Approximate values from a learned model for possibly hypothetical materials

Formula  Symmetry  Case  Theory  Remark  Result
amorphous Mo72Pd17N6Ba5  -  -  ML-r2SCAN  a learned potential made the glass  density 9.49 g/cm³
Ga  Fm-3m  dilute Hf solute  ML-r2SCAN  -  heat of solution from its element -0.98 eV
Np₃Se  P4₂/n  -  ML-r2SCAN  -  shear modulus 38.2 GPa
Pt  Fm-3m  dilute Mn solute  ML-r2SCAN  -  heat of solution from its element -2.15 eV
Ca₃ZrCdS₆  P3̄m1  -  ML-GW (G0W0 from r²SCAN)  -  estimated band gap 2.74 eV
W(110) in contact with β-gallia-type Ga₂O₃(010)  -  -  ML-r²SCAN+rVV10  this method failed a lab check  work of separation 3.05 J/m²
Sr₂ScTeO₆ (100)  Fm3̄m  -  an ML model of the study of adsorption in HSE06+D4 (starting from r²SCAN's structures)  -  adsorption energy of H by HSE06+D4 -0.78 eV
MgCo(CO3)2  R-3  at 300 K  ML-r²SCAN+U  -  isotopically pure lattice thermal conductivity 11.7 W/(m K)